Surrogate-model predictions (not calculations):

compound & symmetry & case & method & me* [m_e] \\
\hline
NaAgHfF6 & No. 163 & - & ML-r2SCAN & 0.63 \\
BaZr4AlN7 & No. 4 & - & ML-r2SCAN, without spin-orbit coupling, over all directions & 1.07 \\
ordered Cs0.25Li0.75AuI2Br2 & No. 12 & - & ML-r2SCAN+rVV10 & 0.72 \\
Sn10H8O6Pb & C2/c & - & ML-r2SCAN+rVV10 & 0.59 \\
Cu2BeSiTe4 & I-4 & - & ML-r2SCAN & 0.44 \\
MnCr2Co2O7 & No. 150 & - & ML-r2SCAN+U & 5.0 \\
Zr3Ni3Sb4 & P1 & - & ML-r2SCAN+rVV10 & 0.66 \\
PbFeTaO6 & No. 6 & - & ML-r2SCAN+U & 0.66 \\
Ba3B2N4 & P31 & - & ML-r2SCAN & 0.90 \\
ordered Cs0.4Rb0.2Na0.4Br & No. 5 & - & ML-r2SCAN+rVV10 & 0.38 \\
BaTiSiO5 & No. 19 & carriers: electrons & ML-HSE06 with spin-orbit coupling where it matters, over all directions & 3.0 \\
Cu4Nb3V3Ir2O16 & Cm & - & ML-r2SCAN+U & 5.5 \\
MoY2F12 & No. 2 & - & ML-r2SCAN+U+rVV10 & 15.5 \\
PrBi3Cr4O12 & No. 6 & - & ML-r2SCAN+U & 1.02 \\
Ga3SnGeCN5 & No. 4 & - & ML-r2SCAN, without spin-orbit coupling, over all directions & 0.36 \\
Na4YNp3O8 & No. 9 & - & ML-r2SCAN & 0.57 \\
LiCu3ZrSe4 & No. 109 & - & ML-r2SCAN & 0.83 \\
Zn2BeO3 & No. 9 & - & ML-r2SCAN+rVV10 & 0.34 \\
Cd3As2Br2 & No. 2 & - & ML-r2SCAN+rVV10 & 0.30 \\
Ca(OH)F & Pnma & - & ML-r2SCAN+rVV10, without spin-orbit coupling, over all directions & 0.56 \\
Ca4Ga6O13 & Iba2 & - & ML-HSE06 with spin-orbit coupling where it matters, over all directions & 0.39 \\
LiYbMo2O8 & No. 13 & - & ML-r2SCAN & 42 \\
La6Ge3Te4N7Cl & Pnma & - & ML-r2SCAN & 1.21 \\
LaScAlInO6 & P-1 & - & ML-r2SCAN & 0.58 \\